ML estimates for possibly hypothetical materials (not calculations):

formula; space group; system; functional; remark; result
Ta2O5 (tantalum oxide); C2/m, No. 12; lithium interstitial, growth conditions giving the lowest defect formation energy; ML-r2SCAN with HSE06 band edges; further charges may be stable; formation energy with the Fermi level at midgap -0.98 eV
HgTe (mercury telluride); P3221, No. 154; iodine-on-tellurium substitution, growth conditions giving the lowest defect formation energy; ML-r2SCAN+rVV10 with HSE06 band edges; further charges may be stable; formation energy with the Fermi level at midgap 0.60 eV
CsCu5S3; Pmma; P on S's site, in the growth that favours it most; ML-r2SCAN+rVV10 with HSE06 band edges; further charges may be stable; formation energy with the Fermi level at midgap 0.62 eV
CdTe; F-43m; interstitial Mn; an ML model of the study of a defect (r2SCAN+rVV10, against HSE06's band edges, with one trapped carrier's self-interaction removed); further charges may be stable; mid-gap defect formation energy in the most favourable chemical-potential limit 0.88 eV
K8Rb4Na6Sb3As3; P-6m2, No. 187; arsenic self-interstitial, growth conditions giving the lowest defect formation energy; ML-r2SCAN+rVV10 with HSE06 band edges; further charges may be stable; formation energy with the Fermi level at midgap 0.97 eV
Sb8Se3S9; P-1; P on S's site, in the growth that favours it most; ML-r2SCAN+rVV10 with HSE06 band edges; further charges may be stable; formation energy with the Fermi level at midgap 0.79 eV
ZrO2 (zirconium oxide); P21/c, No. 14; manganese-on-zirconium substitution; an ML model of the study of a defect (r2SCAN, against HSE06's band edges); further charges may be stable; mid-gap defect formation energy in the most favourable chemical-potential limit 1.11 eV
Ca2InO3F; P4/nmm; S on O's site, in the growth that favours it most; ML-r2SCAN with HSE06 band edges; further charges may be stable; formation energy with the Fermi level at midgap 1.76 eV
AlOI; Pca21; Br on O's site; an ML model of the study of a defect (r2SCAN+rVV10, against HSE06's band edges); further charges may be stable; mid-gap defect formation energy in the most favourable chemical-potential limit 2.45 eV
AgInW2O8 (silver indium tungsten oxide); P2/c, No. 13; magnesium-on-indium substitution, growth conditions giving the lowest defect formation energy; ML-r2SCAN with HSE06 band edges; further charges may be stable; formation energy with the Fermi level at midgap 0.16 eV
Mg2PN3; Cmc21, No. 36; copper interstitial, growth conditions giving the lowest defect formation energy; ML-r2SCAN with HSE06 band edges; further charges may be stable; formation energy with the Fermi level at midgap 4.88 eV
Cu2HgIn2S5 (copper mercury indium sulfide); Cm, No. 8; gallium interstitial, growth conditions giving the lowest defect formation energy; ML-r2SCAN with HSE06 band edges; further charges may be stable; formation energy with the Fermi level at midgap 2.08 eV
ZnP4 (zinc phosphide); P41212, No. 92; antimony-on-phosphorus substitution, growth conditions giving the lowest defect formation energy; ML-r2SCAN with HSE06 band edges; further charges may be stable; formation energy with the Fermi level at midgap 0.44 eV
Al2Te5 (aluminum telluride); C2/m, No. 12; iodine-on-tellurium substitution, growth conditions giving the lowest defect formation energy; ML-r2SCAN+rVV10 with HSE06 band edges; further charges may be stable; formation energy with the Fermi level at midgap 1.00 eV
Zn2BeO3 (zinc beryllium oxide); Imm2, No. 44; europium-on-zinc substitution, growth conditions giving the lowest defect formation energy; ML-r2SCAN with HSE06 band edges; further charges may be stable; formation energy with the Fermi level at midgap 1.32 eV
AgGaTeSe; Cc; Al on Ga's site, in the growth that favours it most; ML-r2SCAN+rVV10 with HSE06 band edges; further charges may be stable; formation energy with the Fermi level at midgap 0.09 eV